Machine-learning estimates, not calculations

Within ML-hybrid DFT (HSE06), Li on Hf's site next to a vacancy of O in monoclinic HfO2 (P21/c) is found to have a pair binding energy for Li_Hf^{-3} + V_O^{+1} ⇌ (Li_Hf–V_O)^{-2} (positive if bound) of 1.46 eV.
The vacancy-Si pair (VSi–SiC) in 4H-silicon carbide was studied in ML-predicted hybrid DFT (HSE06), where its pair binding energy for Si_C^{+1} + V_Si^{0} + h⁺ ⇌ (Si_C–V_Si)^{+2} (positive if bound) equals 3.52 eV.
Within surrogate hybrid DFT (HSE06), the Si-Hf pair (SiO–HfGa) in monoclinic IGZO (InGaZnO4) (P2/m) (an ordered alloy) (remark: shallow levels aren't counted) is found to have a charge-state transition level (0/−1) referenced to the VBM of 2.21 eV.
Within ML-estimated hybrid DFT (HSE06), B on Al's site next to Ga on Al's site in alpha-Al2O3 (R-3c) (remark: shallow levels aren't counted) is found to have a charge-state transition level (+2/+1) referenced to the VBM of 0.29 eV.
Bi_i diffusion in gallium nitride (GaN) (charge state +3) was studied in ML-estimated hybrid DFT (HSE06), where its migration barrier equals 1.6 eV.
Within ML-estimated hybrid DFT (HSE06), the Pd-N pair (PdSi–NSi) in silicon (Si) is found to have a pair binding energy for neutral pair from neutral constituents (positive if bound) of 1.55 eV.
The C-Li pair (C_i–Li_C) in cubic carbon (C) (Fd-3m) was studied in estimated hybrid DFT (HSE06), where its pair binding energy for Li_C^{+1} + C_i^{+1} ⇌ (Li_C–C_i)^{+2} (positive if bound) equals 7.58 eV.
Within estimated hybrid DFT (HSE06), the Li-F pair (Li_i–F_i) in monoclinic zirconia (remark: shallow levels aren't counted) is found to have a charge-state transition level (+1/0) referenced to the VBM of 1.08 eV.
Cr_i diffusion in zinc-blende boron nitride (charge state +1) was studied in estimated DFT (r2SCAN), where its migration barrier equals 1.99 eV.
B on Ge's site next to Cl on Ge's site in diamond-cubic Ge (Fd-3m) was studied in estimated hybrid DFT (HSE06) (remark: shallow levels aren't counted), where its charge-state transition level (+1/0) referenced to the VBM equals 0.49 eV.
The Ge-Ag pair (GeHf–AgZr) in monoclinic HZO (HfZrO4) (Pc) (an ordered alloy) was studied in ML-estimated hybrid DFT (HSE06), where its pair binding energy for Ag_Zr^{-2} + Ge_Hf^{0} ⇌ (Ag_Zr–Ge_Hf)^{-2} (positive if bound) equals 0.46 eV.
The Ti-Ta pair (TiGa–TaGa) in monoclinic gallium oxide was studied in surrogate hybrid DFT (HSE06), where its pair binding energy for Ta_Ga^{0} + Ti_Ga^{0} ⇌ (Ta_Ga–Ti_Ga)^{0} (positive if bound) equals 0.08 eV.